Surrogate-model predictions

Calculations on YNbO₄(221̄) [C2/c] on an Ag₃AsS₄(010) [Pmn2₁] substrate with surrogate r²SCAN+rVV10 yield a work of separation W_sep of 0.72 J/m^2.

Calculations on Cmcm Fe3Al2Si4(010) on R-3m As(0001) with surrogate r²SCAN+rVV10 yield a work of separation W_sep of 1.83 J/m^2.

Calculations on TiW(110) [Fd3̄m] [bcc (110)] on a CoAl(110) [Pm3̄m] substrate with surrogate r²SCAN+rVV10 yield a work of separation W_sep of 4.78 J/m^2.

With surrogate r²SCAN+rVV10, we obtain for Fm-3m Au(110) on Cmce Ga(100) a work of separation W_sep of 2.06 J/m^2.

With surrogate r²SCAN+rVV10, we obtain for P63/mmc Ru(0001) on Pm-3m SrTiO3(100) (remark: this method failed a lab check: work of separation) a work of separation W_sep of 1.85 J/m^2.

Calculations on Ta₅N₆(0001) [P6₃/mcm] on a SrSb₂O₆(112̄0) [P3̄1m] substrate with surrogate r²SCAN+rVV10 (remark: this method failed a lab check: work of separation) yield a work of separation W_sep of 3.85 J/m^2.

With surrogate r²SCAN+rVV10, we obtain for Fe₃Si(111) [Fm3̄m] on a BaZnOS(011) [Cmcm] substrate (remark: this method failed a lab check: work of separation) a work of separation W_sep of 1.89 J/m^2.

Calculations on LaRhO₃(110) [Pnma] on a GaSe(0001) [P6̄m2] substrate with surrogate r²SCAN+rVV10 yield a work of separation W_sep of 0.48 J/m^2.

With surrogate r²SCAN+rVV10, we obtain for Ti₅Si₃(101̄1) [P6₃/mcm] on a PrHg(110) [Pm3̄m] substrate a work of separation W_sep of 2.31 J/m^2.

With surrogate r²SCAN+rVV10, we obtain for MgCu₂(100) [Fd3̄m] on a ZrTe(101̄1) [P6̄m2] substrate a work of separation W_sep of 2.14 J/m^2.

With surrogate r²SCAN+rVV10, we obtain for Mg(0001) [P6₃/mmc] on a CaZnF₄(101) [I4₁/a] substrate (remark: this method failed a lab check: work of separation) a work of separation W_sep of 1.5 J/m^2.

With surrogate r²SCAN+rVV10, we obtain for I4/mmm TaNi2(001) on C2/m Nb6C5(11-1) a work of separation W_sep of 4.17 J/m^2.